Properties predicted by machine learning for real and hypothetical materials (not first-principles results)

* CaCoN₃ (space group C2/m, no. 12): ML-DFT-HSE06 (remark: without LO-TO splitting) highest-frequency Γ mode without LO–TO splitting 2001 cm-1
* Na₂FeGeS₄ (space group I-4, no. 82): ML-DFT-r2SCAN (remark: without LO-TO splitting) highest-frequency Γ mode without LO–TO splitting 370 cm-1
* Sc₄SeS₅ (space group C2/m, no. 12): ML-r2SCAN+rVV10 (remark: without LO-TO splitting) highest-frequency Γ mode without LO–TO splitting 362 cm-1
* Ba₅Y₈Ca₄O₂₁ (space group I4/m, no. 87): ML-DFT-r2SCAN (remark: without LO-TO splitting) highest-frequency Γ mode without LO–TO splitting 589 cm-1
* SiSnSe₄ (space group C2/m, no. 12): ML-r2SCAN+rVV10 (remark: without LO-TO splitting) highest-frequency Γ mode without LO–TO splitting 438 cm-1
* Yb3Dy5Al3Zn3Ga3 (space group P63/mmc): ML-DFT-r2SCAN (remark: without LO-TO splitting) highest-frequency Γ mode without LO–TO splitting 268 cm-1
* FeRh₂S₄ (space group P-3, no. 147): ML-DFT-r2SCAN (remark: without LO-TO splitting) highest-frequency Γ mode without LO–TO splitting 366 cm-1
* Ga₂Ti₂O₇ (space group C2/m, no. 12): ML-r2SCANh (remark: without LO-TO splitting) highest-frequency Γ mode without LO–TO splitting 947 cm-1